Calculated results with some random noise added

When C_i–P_C in 4H-SiC (space group P63mc, No. 186) is calculated with approximate hybrid DFT (HSE06) (remark: P_C–C_i(0) is lower with its parts further apart), the Eb for neutral defects (isolated defects minus complex) is 1.28 eV.